1. Ni3V (Pm-3m, no. 221), (210) face: ML-r²SCAN surface energy per unit area 2.6 J/m^2